# Estimates from a network trained on simulations

SrZr₀.₂₅Sn₀.₇₅O₃/PbTiO₃ heterojunction (substrate: LaScO₃(001)) / an ML model of a dielectric-dependent hybrid + SOC (remark: this method failed a lab check) / conduction-band offset (PbTiO₃ minus SrZr₀.₂₅Sn₀.₇₅O₃): -1.33 eV
β-AlIn₀.₅Ga₀.₅O₃/β-(Al₀.₇₅Ga₀.₂₅)₂O₃ heterojunction (substrate: β-Ga₂O₃(001)) / an ML model of a dielectric-dependent hybrid + SOC (remark: this method failed a lab check) / conduction-band offset (β-Al₁.₅Ga₀.₅O₃ minus β-AlIn₀.₅Ga₀.₅O₃): 1.12 eV
Ba₀.₅Pb₀.₅Hf₀.₅Sn₀.₅O₃/La₀.₅Bi₀.₅Al₀.₂₅Sc₀.₇₅O₃ heterojunction (substrate: PbZr₀.₅Hf₀.₅O₃(001)) / an ML model of a dielectric-dependent hybrid + SOC (remark: this method failed a lab check) / conduction-band offset (La₀.₅Bi₀.₅Al₀.₂₅Sc₀.₇₅O₃ minus Ba₀.₅Pb₀.₅Hf₀.₅Sn₀.₅O₃): -0.41 eV
KTa₀.₅Sb₀.₅O₃/KTa₀.₂₅Sb₀.₇₅O₃ heterojunction (substrate: SrTiO₃(001)) / an ML model of a dielectric-dependent hybrid + SOC (remark: this method failed a lab check) / conduction-band offset (KTa₀.₂₅Sb₀.₇₅O₃ minus KTa₀.₅Sb₀.₅O₃): -1.92 eV
LaGaO3/CaSn0.75Ge0.25O3 on NaTa0.75Nb0.25O3(001) / an ML model of a dielectric-dependent hybrid + SOC (remark: this method failed a lab check) / conduction-band offset (CaSn₀.₇₅Ge₀.₂₅O₃ minus LaGaO₃): -1.43 eV
PbTiO₃/K₀.₅Na₀.₅SbO₃ heterojunction (substrate: Na₀.₅Ag₀.₅NbO₃(001)) / an ML model of a dielectric-dependent hybrid + SOC (remark: this method failed a lab check) / conduction-band offset (K₀.₅Na₀.₅SbO₃ minus PbTiO₃): -1.78 eV
β-AlGaO₃/β-(Al₀.₇₅Ga₀.₂₅)₂O₃ heterojunction (substrate: β-Ga₂O₃(010)) / an ML model of a dielectric-dependent hybrid + SOC (remark: this method failed a lab check) / conduction-band offset (β-Al₁.₅Ga₀.₅O₃ minus β-AlGaO₃): 0.38 eV
K0.5Na0.5TaO3/CaZr0.5Sn0.5O3 on BiScO3(001) / an ML model of a dielectric-dependent hybrid + SOC (remark: this method failed a lab check) / conduction-band offset (CaZr₀.₅Sn₀.₅O₃ minus K₀.₅Na₀.₅TaO₃): 2.25 eV
KTaO3/SrZrO3 on Ba0.5Sr0.5Hf0.75Ti0.25O3(001) / an ML model of a dielectric-dependent hybrid + SOC (remark: this method failed a lab check) / conduction-band offset (SrZrO₃ minus KTaO₃): 1.87 eV
KTaO3/Sr0.5Ca0.5ZrO3 on SrTiO3(001) / an ML model of a dielectric-dependent hybrid + SOC (remark: this method failed a lab check) / conduction-band offset (Sr₀.₅Ca₀.₅ZrO₃ minus KTaO₃): 2.06 eV
PbHfO₃/PbTiO₃ heterojunction (substrate: SrTiO₃(001)) / an ML model of a dielectric-dependent hybrid + SOC (remark: this method failed a lab check) / conduction-band offset (PbTiO₃ minus PbHfO₃): -0.49 eV
BiAl₀.₇₅Sc₀.₂₅O₃/LaAlO₃ heterojunction (substrate: PbGeO₃(001)) / an ML model of a dielectric-dependent hybrid + SOC (remark: this method failed a lab check) / conduction-band offset (LaAlO₃ minus BiAl₀.₇₅Sc₀.₂₅O₃): 1.51 eV
Sr₀.₅Pb₀.₅TiO₃/KTa₀.₅Nb₀.₅O₃ heterojunction (substrate: CaZrO₃(001)) / an ML model of a dielectric-dependent hybrid + SOC (remark: this method failed a lab check) / conduction-band offset (KTa₀.₅Nb₀.₅O₃ minus Sr₀.₅Pb₀.₅TiO₃): -0.28 eV
Ba₀.₅Ca₀.₅Hf₀.₂₅Ti₀.₇₅O₃/PbZr₀.₅Sn₀.₅O₃ heterojunction (substrate: KTa₀.₂₅Nb₀.₇₅O₃(001)) / an ML model of a dielectric-dependent hybrid + SOC (remark: this method failed a lab check) / conduction-band offset (PbZr₀.₅Sn₀.₅O₃ minus Ba₀.₅Ca₀.₅Hf₀.₂₅Ti₀.₇₅O₃): 0.29 eV
NaSbO₃/CaTiO₃ heterojunction (substrate: PbTiO₃(001)) / an ML model of a dielectric-dependent hybrid + SOC (remark: this method failed a lab check) / conduction-band offset (CaTiO₃ minus NaSbO₃): 1.44 eV
PbHf₀.₂₅Ge₀.₇₅O₃/NaNbO₃ heterojunction (substrate: SrTiO₃(001)) / an ML model of a dielectric-dependent hybrid + SOC (remark: this method failed a lab check) / conduction-band offset (NaNbO₃ minus PbHf₀.₂₅Ge₀.₇₅O₃): -0.50 eV
Sr₀.₅Ca₀.₅SnO₃/PbSnO₃ heterojunction (substrate: CaTiO₃(001)) / an ML model of a dielectric-dependent hybrid + SOC (remark: this method failed a lab check) / conduction-band offset (PbSnO₃ minus Sr₀.₅Ca₀.₅SnO₃): -0.60 eV
KTa₀.₅Sb₀.₅O₃/BiAl₀.₂₅Sc₀.₇₅O₃ heterojunction (substrate: PrScO₃(001)) / an ML model of a dielectric-dependent hybrid + SOC (remark: this method failed a lab check) / conduction-band offset (BiAl₀.₂₅Sc₀.₇₅O₃ minus KTa₀.₅Sb₀.₅O₃): -0.28 eV
KNbO₃/LaAl₀.₇₅In₀.₂₅O₃ heterojunction (substrate: BiLuO₃(001)) / an ML model of a dielectric-dependent hybrid + SOC (remark: this method failed a lab check) / conduction-band offset (LaAl₀.₇₅In₀.₂₅O₃ minus KNbO₃): 2.86 eV
β-(Al₀.₃₇₅Ga₀.₆₂₅)₂O₃/β-Al₁.₂₅In₀.₅Ga₀.₂₅O₃ heterojunction (substrate: β-Al₀.₇₅Ga₁.₂₅O₃(010)) / an ML model of a dielectric-dependent hybrid + SOC (remark: this method failed a lab check) / conduction-band offset (β-Al₁.₂₅In₀.₅Ga₀.₂₅O₃ minus β-Al₀.₇₅Ga₁.₂₅O₃): -0.49 eV
β-(Al₀.₇₅In₀.₂₅)₂O₃/β-(In₀.₁₂₅Ga₀.₈₇₅)₂O₃ heterojunction (substrate: β-AlGaO₃(−201)) / an ML model of a dielectric-dependent hybrid + SOC (remark: this method failed a lab check) / conduction-band offset (β-In₀.₂₅Ga₁.₇₅O₃ minus β-Al₁.₅In₀.₅O₃): -1.02 eV
SrTiO₃/Ba₀.₅Pb₀.₅TiO₃ heterojunction (substrate: KTaO₃(001)) / an ML model of a dielectric-dependent hybrid + SOC (remark: this method failed a lab check) / conduction-band offset (Ba₀.₅Pb₀.₅TiO₃ minus SrTiO₃): -0.20 eV
β-(Al₀.₇₅Ga₀.₂₅)₂O₃/β-Al₀.₇₅In₀.₂₅GaO₃ heterojunction (substrate: β-Ga₂O₃(010)) / an ML model of a dielectric-dependent hybrid + SOC (remark: this method failed a lab check) / conduction-band offset (β-Al₀.₇₅In₀.₂₅GaO₃ minus β-Al₁.₅Ga₀.₅O₃): -0.95 eV
SrSnO3/BiSc0.25In0.75O3 on PrScO3(001) / an ML model of a dielectric-dependent hybrid + SOC (remark: this method failed a lab check) / conduction-band offset (BiSc₀.₂₅In₀.₇₅O₃ minus SrSnO₃): 0.74 eV
KTaO3/La0.5Bi0.5In0.5Y0.5O3 on La0.5Bi0.5In0.5Y0.5O3(001) / an ML model of a dielectric-dependent hybrid + SOC (remark: this method failed a lab check) / conduction-band offset (La₀.₅Bi₀.₅In₀.₅Y₀.₅O₃ minus KTaO₃): 1.13 eV
Ba₀.₅Pb₀.₅Hf₀.₂₅Sn₀.₇₅O₃/LaSc₀.₂₅Y₀.₇₅O₃ heterojunction (substrate: Sr₀.₅Pb₀.₅Sn₀.₇₅Ti₀.₂₅O₃(001)) / an ML model of a dielectric-dependent hybrid + SOC (remark: this method failed a lab check) / conduction-band offset (LaSc₀.₂₅Y₀.₇₅O₃ minus Ba₀.₅Pb₀.₅Hf₀.₂₅Sn₀.₇₅O₃): 2.50 eV
β-(Al₀.₇₅Ga₀.₂₅)₂O₃/β-AlGaO₃ heterojunction (substrate: β-Al₀.₅Ga₁.₅O₃(001)) / an ML model of a dielectric-dependent hybrid + SOC (remark: this method failed a lab check) / conduction-band offset (β-AlGaO₃ minus β-Al₁.₅Ga₀.₅O₃): -0.39 eV
Ba₀.₅Ca₀.₅TiO₃/YInO₃ heterojunction (substrate: SrTiO₃(001)) / an ML model of a dielectric-dependent hybrid + SOC (remark: this method failed a lab check) / conduction-band offset (YInO₃ minus Ba₀.₅Ca₀.₅TiO₃): 1.51 eV
La0.5Y0.5Al0.75Sc0.25O3/KTaO3 on KTa0.25Nb0.75O3(001) / an ML model of a dielectric-dependent hybrid + SOC (remark: this method failed a lab check) / conduction-band offset (KTaO₃ minus La₀.₅Y₀.₅Al₀.₇₅Sc₀.₂₅O₃): -2.87 eV
SrSnO₃/KTaO₃ heterojunction (substrate: BiLuO₃(001)) / an ML model of a dielectric-dependent hybrid + SOC (remark: this method failed a lab check) / conduction-band offset (KTaO₃ minus SrSnO₃): 0.02 eV
SrZrO₃/Ba₀.₅Ca₀.₅Hf₀.₂₅Sn₀.₇₅O₃ heterojunction (substrate: BaZrO₃(001)) / an ML model of a dielectric-dependent hybrid + SOC (remark: this method failed a lab check) / conduction-band offset (Ba₀.₅Ca₀.₅Hf₀.₂₅Sn₀.₇₅O₃ minus SrZrO₃): -1.42 eV
BaSnO₃/LaAl₀.₅Y₀.₅O₃ heterojunction (substrate: PbZrO₃(001)) / an ML model of a dielectric-dependent hybrid + SOC (remark: this method failed a lab check) / conduction-band offset (LaAl₀.₅Y₀.₅O₃ minus BaSnO₃): 3.86 eV